# Neural-network predictions

[ML-r2SCAN+U] SrNiRu2O8 (C2/m): predicted logarithmic volume derivative of the minimum direct bandgap = 1.08 eV
[ML-r²SCAN] hexagonal sodium silver phosphide (Na5AgP2) (P63/mmc): predicted logarithmic volume derivative of the minimum direct bandgap = -2.01 eV